Surrogate-model predictions

- P21/m Ta2Se3(10-1) on I4/mmm Mn2Au(001): estimated r2SCAN+rVV10 work of separation 1.6 J/m²
- Ta(110)–pseudobrookite-type Ta₃N₅(110) interface: estimated r2SCAN+rVV10 (remark: this method failed its lab check) work of separation 3.1 J/m²
- Au(111) [Fm3̄m]/ScB₁₂(110) [Fm3̄m] interface: estimated r2SCAN+rVV10 work of separation 2.8 J/m²
- Hf₅Si₃(0001) [P6₃/mcm]/K₂PtCl₄(100) [P4/mmm] interface: estimated r2SCAN+rVV10 (remark: this method failed a lab check: work of separation) work of separation 0.9 J/m²
- La(001) on ThO2(110) (fluorite structure): estimated r2SCAN+rVV10 (remark: this method failed a lab check: a work of adhesion's change between two substrates) work of separation 1.5 J/m²
- CoSi(110) [P2₁3]/FeNi₃(110) [Pm3̄m] interface: estimated r2SCAN+rVV10 work of separation 4.7 J/m²
- CaAg(111) [Cmcm]/AlInN₂(010) [Pmc2₁] [wurtzite (10-10)] interface: estimated r2SCAN+rVV10 (remark: this method failed a lab check: work of separation) work of separation 2.3 J/m²
- HfW₂(110) [Fd3̄m]/CrSi₂(101̄0) [P6₂22] interface: estimated r2SCAN+rVV10 (remark: this method failed a lab check: work of separation) work of separation 5.7 J/m²